Estimates, from a fitted model

For each compound: ML-estimated melting point [K]; ML-estimated bulk modulus [GPa]; ML-estimated volume per atom [Å³ per atom]
ordered Ga0.25Al0.75, 681, 74, 17.02
SnMgAs2, 1051, 54, 27.1
Al2P4Sr3, 1730, 56, 24.9
AlSr, 1124, 32.3, 31.7
La12GeO20 (space group I23), 2213, 125, 16.54
Nb2HgO6, 1475, 132, 12.49
Ni3Lu, 1632, 144, 13.90
Ru8Tm26Ge9, 1651, 83, 22.5
Pb2CsBr3, 697, 15.1, 37.6
KCVO, 1499, 67, 15.76
Te7In (space group Cmmm, No. 65), 648, 26.7, 33.0
TiSc, 1676, 73, 20.8
PTe3 (space group P21/m, No. 11), 561, 17.8, 31.7
TaMo2, 2858, 256, 16.57
CuMo3Br7, 817, 23.2, 25.9
Tl3PO3, 735, 26.3, 19.82
Pd3CdZn2, 1399, 137, 15.01
HfBaGe2O7, 1878, 99, 14.89
MgNi, 1271, 86, 14.40
O7Zr2Tm2 (space group Fd-3m), 2525, 170, 12.87
AsVZr, 2283, 148, 16.56
CuMg, 1020, 69, 15.51
Nb0.952B1.96Se0.04, 3233, 289, 9.05
Ba10Bi3N2O12, 1460, 51, 20.9
LaCs2I5, 926, 11.2, 48.0
YPrO3, 2425, 149, 14.81
Na2SnAs2S6, 749, 24.2, 23.5
GdSb3, 1304, 54, 27.2
Cs4TaF9, 863, 20.6, 21.5
Au2Lu, 1872, 120, 19.45
Mg2BaAs2, 1770, 44.8, 26.9
PrRb3I6 (space group Fm-3m, No. 225), 905, 10.4, 49.3